Rough figures, taken from calculations and perturbed at random.

Using approximate r2SCAN meta-GGA, we find that the migration barrier in the (0 0 1) plane for migration of the potassium interstitial in zinc monoxide (No. 186, wurtzite, singly positive) is about 0.15 eV.
Evaluating the 3D migration barrier for migration of the indium interstitial in germanium (No. 227, diamond-cubic, singly positive) with approximate HSE06 hybrid DFT gives 1.58 eV.
If you need the 3D migration barrier for migration of the vanadium interstitial in aluminium arsenide (No. 216, zinc-blende, net charge 0, unpaired electrons: 5), approximate HSE06 hybrid DFT gives about 1.5 eV.
What does approximate r2SCAN meta-GGA give for the migration barrier in the (0 0 1) plane of Al migration by the vacancy mechanism in SiC (P63mc, 4H, on Si's site, paired with a vacancy of Si, charge -2, unpaired electrons: 3) (remark: The lowest form has the vacancy as far from the guest as the definition allows, so they may repel, and be kept together only by the definition; If the spin changes on the way, to 1 unpaired electrons, the barrier in r2SCAN could be as low as 3.64 eV)? 3.76 eV.
If approximate HSE06 hybrid DFT is used for migration of the zinc interstitial in silicon(IV) oxide (No. 154, α-quartz, doubly positive), the resulting migration energy (Em) parallel to [0 0 1] is about 0.00 eV.
The approximate HSE06 hybrid DFT 3D migration barrier for migration of the argon interstitial in gallium monoarsenide (No. 216, zinc-blende, net charge 0) is 1.12 eV.
The table lists the approximate HSE06 hybrid DFT migration barrier in the (0 0 1) plane for Al migration by the interstitial mechanism in SnO (P4/nmm, tetragonal, charge +1) (remark: r2SCAN's barrier changed by +0.39 eV from the smaller supercell to the larger, so it may not be converged in the cell's size) as 2.0 eV.
In this work, the 3D migration barrier for migration of the silver interstitial in aluminum(III) oxide (No. 167, corundum, doubly positive, unpaired electrons: 1) at the approximate r2SCAN meta-GGA level is 2.29 eV.
